Estimated by a model fitted to DFT

We ran ML-HSE06 on the Re-on-Zn substitution adjacent to substitutional F on the O site in wurtzite ZnO (P63mc) (remark: shallow levels aren't counted) and found that its +3/+2 transition level relative to the CBM (downward) is 1.14 eV. When N atom at an interstitial site with charge -3 in polar orthorhombic HfO2 is calculated with ML-estimated r2SCAN, the migration barrier is 1.3 eV. When a complex of Zr in place of one Al atom and an extra, interstitial Cu atom in α-Al2O3 is calculated with ML-predicted HSE06, the energy lowering upon pairing, Zr_Al(-1) + Cu_i(-1) → Zr_Al–Cu_i(-2) is 1.29 eV. When the 1NN complex of the Ba-on-Al substitution with As at a site normally held by N in wurtzite AlN is calculated with estimated HSE06, the binding energy (positive if they attract) (As_N(0) + Ba_Al(-1) → As_N–Ba_Al(-1)) is 0.01 eV. We ran ML-predicted HSE06 on As on Ga's site next to Na on Ga's site in wurtzite GaN and found that its complex binding energy with E_F at the valence band's top is 0.76 eV. We ran estimated HSE06 on a nearest-neighbor pair of interstitial sodium and substitutional arsenic on the beryllium sublattice in wurtzite BeO (P63mc) and found that its fixed-charge binding energy for As_Be(-3) + Na_i(-1) → As_Be–Na_i(-4) is 1.57 eV. We ran ML-predicted HSE06 on Cl on Si's site next to interstitial Be in 3C-SiC (F-43m) and found that its neutral complex dissociation energy is 2.87 eV. We ran ML-estimated HSE06 on the nearest-neighbour pair of the Cd-on-Zr substitution and a single Mg atom replacing Hf in HfZrO4 (Pc) (an ordered alloy) and found that its binding energy (positive if they attract) (between neutral defects) is 1.22 eV.